Output of a DFT surrogate for known or invented materials

[ML-r2SCAN] Rh3SbTe (space group Pmc21): magnetic moment per atom = 0.00 μB per atom
[ML-r2SCAN+rVV10] Ge2O3(TeO4) (space group Pmn21): electron effective mass m_e* along the c direction = 0.5 m_0
[ML-r2SCAN] Zr₅Ga₃S (101̄0) surface (space group P6₃/mcm, hexagonal): isotropic surface stress f (tensile positive) = 2.4 N/m
[ML-r2SCAN+rVV10] C₂H₁₀MnCl₄Sb₂ (space group P2₁/c, monoclinic): dE_g/dP = -112 meV/GPa
[ML-r2SCAN] S2TiPd4Sb4 (space group I-42m): θ_D = 232 K
[ML-r2SCAN+rVV10] C₁₀H₁₇V₇O₂ (space group P1̄, triclinic): average volume per atom = 8.7 Å³/atom
[ML-r2SCAN] Sr-celsian (strontium aluminosilicate) (space group C2/c, monoclinic): ω_LO,max at Γ = 1146 cm-1
[ML-r2SCAN] BaSr₃Ga (space group C2/m, monoclinic): interband imaginary permittivity ε″ at 1.25 eV = 19
[ML-r2SCAN] LuScV₂O₈ (space group I4̄m2, tetragonal): maximum longitudinal piezoelectric modulus e = 0.1 C m⁻²
[ML-r2SCAN+rVV10] MgCdTeS (space group P3m1, trigonal), at 300 K: upper cut-off frequency enclosing 90% of the integrated spectral thermal conductivity κ(ω) = 86 cm-1
[ML-r2SCAN] Ca₄MgAg (space group F4̄3m, cubic): universal anisotropic index = 0.26
[ML-r2SCAN shifted to the HSE06 gap] Nd₂Ge₃O₉ (space group P1̄, triclinic): long-wavelength refractive-index anisotropy = 0.03
[ML-r2SCAN] Fe₃Pd₂Pt (space group P6₃/mmc, hexagonal): ε_2 at 633 nm = 26
[ML-r2SCAN] CdHfN₂ (space group P3m1, trigonal): vibrational contribution to the free energy at 50 K = 57 meV/atom
[ML-r2SCAN+rVV10 shifted to the HSE06 gap] SrCaZnHgS₄ (space group P4̄m2, tetragonal): refractive index at 589 nm (E ⊥ c) = 2.5
[ML-r2SCAN] Lu₈ZnAu₃Se₃S (space group Pm3̄m, cubic): elastic constant C12 = 48 GPa